Estimates, from a fitted model

Columns: ML-estimated modulus of compression [GPa]; ML-estimated mean atomic volume [Å^3]; ML-estimated Debye temperature θ_D [K]
Ca4Mn6Co 54, 20.7, 303
Ti4.96Si2.664Al0.203Sm0.173 (P63/mcm, No. 193) 132, 15.96, 544
Mn50Bi2 120, 13.01, 386
Yb2Zr2O7 182, 12.62, 506
YZn2O5 143, 12.05, 464
MnPtP (P-62m, No. 189) 137, 14.64, 247
BiY2O5 (Pbam, No. 55) 127, 14.14, 390
Lu2NiIr2S8 96, 18.49, 277
Cd0.7Be0.3Te 47.7, 29.7, 187
YbMg2Pb2 38.7, 27.6, 177
K2IrO3 (C2/m, No. 12) 60, 15.99, 271
Tl3Pb3I4Br5 18.4, 36.1, 105
BaFeAsF 62, 20.3, 288
TiTl3 59, 23.2, 143
BaNi1.94Co0.06As2 65, 20.0, 237
Zn0.29Co0.71S 80, 17.24, 346
Re0.05Os0.95 410, 14.06, 471
Co3Ni2 188, 10.99, 456
Cs3LiP2O6F2 29.3, 18.03, 251
SN2O6 10.1, 13.95, 214
Al3As8 59, 21.4, 312
AsSe3 12.6, 27.2, 156
BaAg2O2 (I41/amd, No. 141) 66, 18.47, 199
Ca0.06Gd0.94B0.35Pd3 146, 16.26, 253